Values estimated by a neural network for known or invented materials

Crystal	Space group	System	Method	Remark	Result
In₂S	P31m, no. 157	-	ML-r2SCAN+rVV10	without LO-TO splitting	highest zone-center phonon frequency 202 cm-1
cubic CoGa(111)/tetragonal Hf₂Ge(211), lattice match 2	-	-	ML-r2SCAN+rVV10	this method failed a lab check	work of separation 4.30 J/m²
Ba₂YTaO₆	Pc, no. 7	-	ML-r2SCAN meta-GGA	-	static dielectric constant 32.7
Y₃CuGeSe₇	P6₃, no. 173	P_Se defect	ML-HSE06 hybrid DFT	further charges may be stable	transition level above valence band (0/-1) 0.51 eV